{"compound": "InAs0.0625P0.9375/In0.1875Al0.625Ga0.1875As0.1875Sb0.8125 on InP(001)", "method": "ML-HSE06 with spin–orbit coupling", "remark": "this method failed a lab check", "band offset VBM(InAs0.0625P0.9375) − VBM(In0.1875Al0.625Ga0.1875As0.1875Sb0.8125) [eV]": -0.92}
{"compound": "Al0.625Ga0.375P0.3125Sb0.6875/Mg0.875Cd0.125Se on InP(001)", "method": "ML-HSE06 with spin–orbit coupling", "remark": "this method failed a lab check", "band offset VBM(Al0.625Ga0.375P0.3125Sb0.6875) − VBM(Cd0.125Mg0.875Se) [eV]": 2.02}
{"compound": "In0.3125Ga0.6875As/In0.25Al0.75As on In0.15Ga0.85As(001)", "method": "ML-HSE06 with spin–orbit coupling", "remark": "this method failed a lab check", "band offset VBM(In0.3125Ga0.6875As) − VBM(In0.25Al0.75As) [eV]": 0.43}
{"compound": "In0.25Ga0.75As0.1875Sb0.8125/InAs on GaSb(001)", "method": "ML-HSE06 with spin–orbit coupling", "remark": "this method failed a lab check", "band offset VBM(In0.25Ga0.75As0.1875Sb0.8125) − VBM(InAs) [eV]": 0.53}
{"compound": "GaSb/In0.375Al0.625As0.5625P0.4375 on AlSb(001)", "method": "ML-HSE06 with spin–orbit coupling", "remark": "this method failed a lab check", "band offset VBM(GaSb) − VBM(In0.375Al0.625As0.5625P0.4375) [eV]": 0.74}
{"compound": "Mg0.375Cd0.1875Zn0.4375O/ZnO on GaN(10−10)", "method": "ML-HSE06 with spin–orbit coupling", "remark": "this method failed a lab check", "band offset VBM(Mg0.375Cd0.1875Zn0.4375O) − VBM(ZnO) [eV]": -0.32}
{"compound": "In0.4375Al0.5625As0.375Sb0.625/In0.25Al0.75As0.3125Sb0.6875 on InP(001)", "method": "ML-HSE06 with spin–orbit coupling", "remark": "this method failed a lab check", "band offset VBM(In0.4375Al0.5625As0.375Sb0.625) − VBM(In0.25Al0.75As0.3125Sb0.6875) [eV]": 0.07}
{"compound": "InP0.9375As0.0625/Ga0.0625In0.9375P on InP(001)", "method": "ML-HSE06 with spin–orbit coupling", "remark": "this method failed a lab check", "band offset VBM(InAs0.0625P0.9375) − VBM(In0.9375Ga0.0625P) [eV]": 0.03}
{"compound": "AlAs/GaAs0.375Sb0.625 on AlP(001)", "method": "ML-HSE06 with spin–orbit coupling", "remark": "this method failed a lab check", "band offset VBM(AlAs) − VBM(GaAs0.375Sb0.625) [eV]": -1.48}
{"compound": "In0.9375Al0.0625As0.875Sb0.125/Al0.8125Ga0.1875As0.125Sb0.875 on GaSb(001)", "method": "ML-HSE06 with spin–orbit coupling", "remark": "this method failed a lab check", "band offset VBM(In0.9375Al0.0625As0.875Sb0.125) − VBM(Al0.8125Ga0.1875As0.125Sb0.875) [eV]": -0.11}
{"compound": "Zn0.25Cd0.75Se/In0.4375Al0.5625As0.3125Sb0.6875 on InAs(001)", "method": "ML-HSE06 with spin–orbit coupling", "remark": "this method failed a lab check", "band offset VBM(Zn0.25Cd0.75Se) − VBM(In0.4375Al0.5625As0.3125Sb0.6875) [eV]": -1.12}
{"compound": "Ga0.5In0.5As/Cd0.5Zn0.5Se on InP(001)", "method": "ML-HSE06 with spin–orbit coupling", "remark": "this method failed a lab check", "band offset VBM(In0.5Ga0.5As) − VBM(Zn0.5Cd0.5Se) [eV]": 0.84}